# Output of a DFT surrogate (not calculations)

With an ML model of a dielectric-dependent hybrid with spin–orbit coupling, we obtain for a Pb₀.₅Ca₀.₅ZrO₃/CaSnO₃ heterostructure, pseudomorphic on SrTiO₃(001) (remark: this method failed a lab check) a barrier height for holes going from the first layer to the second layer of 1.9 eV. Calculations on PbHf0.5Ti0.5O3/CaZr0.75Ti0.25O3 on Ba0.5Sr0.5HfO3(001) with an ML model of a dielectric-dependent hybrid with spin–orbit coupling (remark: this method failed a lab check) yield a barrier height for holes going from the first layer to the second layer of 1.1 eV. Calculations on β-Al0.25In0.5Ga1.25O3/β-Ga2O3 on β-Al0.25In0.25Ga1.5O3(010) with an ML model of a dielectric-dependent hybrid with spin–orbit coupling (remark: this method failed a lab check) yield a barrier height for holes going from the first layer to the second layer of 0.1 eV. With an ML model of a dielectric-dependent hybrid with spin–orbit coupling, we obtain for a PbTiO₃/CaTiO₃ heterostructure, pseudomorphic on NaTaO₃(001) (remark: this method failed a lab check) a barrier height for holes going from the first layer to the second layer of 1.3 eV. Calculations on a SrTiO₃/CaSnO₃ heterostructure, pseudomorphic on PbZr₀.₅Sn₀.₅O₃(001) with an ML model of a dielectric-dependent hybrid with spin–orbit coupling (remark: this method failed a lab check) yield a barrier height for holes going from the first layer to the second layer of 1.1 eV. With an ML model of a dielectric-dependent hybrid with spin–orbit coupling, we obtain for β-In0.5Ga1.5O3/β-Ga2O3 on β-Al0.5Ga1.5O3(−201) (remark: this method failed a lab check) a barrier height for holes going from the first layer to the second layer of 0.3 eV. Calculations on a KNb₀.₇₅Ta₀.₂₅O₃/Na₀.₅K₀.₅TaO₃ heterostructure, pseudomorphic on SrHfO₃(001) with an ML model of a dielectric-dependent hybrid with spin–orbit coupling (remark: this method failed a lab check) yield a barrier height for holes going from the first layer to the second layer of 0.2 eV. Calculations on PbSnO3/NaTaO3 on NdGaO3(001) with an ML model of a dielectric-dependent hybrid with spin–orbit coupling (remark: this method failed a lab check) yield a barrier height for holes going from the first layer to the second layer of 1.0 eV. Calculations on a Ba₀.₅Sr₀.₅Zr₀.₅Hf₀.₅O₃/BaSn₀.₇₅Zr₀.₂₅O₃ heterostructure, pseudomorphic on NdScO₃(001) with an ML model of a dielectric-dependent hybrid with spin–orbit coupling (remark: this method failed a lab check) yield a barrier height for holes going from the first layer to the second layer of 0.1 eV. With an ML model of a dielectric-dependent hybrid with spin–orbit coupling, we obtain for a PbGe₀.₇₅Ti₀.₂₅O₃/NaSbO₃ heterostructure, pseudomorphic on La₀.₅Bi₀.₅AlO₃(001) (remark: this method failed a lab check) a barrier height for holes going from the first layer to the second layer of 2.0 eV. With an ML model of a dielectric-dependent hybrid with spin–orbit coupling, we obtain for a Ba₀.₅Sr₀.₅Hf₀.₂₅Sn₀.₇₅O₃/LaIn₀.₅Ga₀.₅O₃ heterostructure, pseudomorphic on BaTiO₃(001) (remark: this method failed a lab check) a barrier height for holes going from the first layer to the second layer of -0.6 eV. With an ML model of a dielectric-dependent hybrid with spin–orbit coupling, we obtain for a KTaO₃/SrHfO₃ heterostructure, pseudomorphic on CaZrO₃(001) (remark: this method failed a lab check) a barrier height for holes going from the first layer to the second layer of 0.3 eV.